Estimated by a model fitted to DFT

## orthorhombic phosphorus(010)/tetragonal magnesium tantalate (100) junction
ML-r2SCAN+rVV10 results
interfacial work of separation: 0.25 J/m²

## orthorhombic nickel monosilicide (011)/cubic Mo3Ga(100) junction
ML-r2SCAN+rVV10 results
interfacial work of separation: 4.21 J/m²

## tungsten(110) [Im-3m]/hexagonal cadmium(10-11) junction
ML-r2SCAN+rVV10 results
interfacial work of separation: 2.79 J/m²

## cubic zirconia(110)/rhombohedral boron(11-20) junction
ML-r2SCAN+rVV10 results
interfacial work of separation: 2.66 J/m²

## tetragonal tungsten disilicide (101)/tetragonal indium(001) junction
ML-r2SCAN+rVV10 results
interfacial work of separation: 1.73 J/m²

## osmium(0001)/lanthanum indate (100) interface
ML-r2SCAN+rVV10 results
remark: this method failed a lab check: a work of adhesion's change between two substrates
interfacial work of separation: 2.03 J/m²

## Cmcm NbB(111) on Pnma Pt2Ge3(100)
ML-r2SCAN+rVV10 results
interfacial work of separation: 3.4 J/m²

## cubic copper(100)/cubic barium stannate (100) junction
ML-r2SCAN+rVV10 results
remark: this method failed a lab check: work of separation
interfacial work of separation: 1.85 J/m²